These calculated values have been blurred a little, so none is exact

Compound  Symmetry  Case  Theory  Result
SiC  P63mc  H migration by the interstitial mechanism, 4H, charge -1  approximate r2SCAN  migration barrier within the (0 0 1) plane 2.25 eV
α-quartz GeO₂  P3₁21, trigonal  Sᵢ diffusion, net charge 0  approximate HSE06  migration energy barrier along the [0 0 1] direction 1.36 eV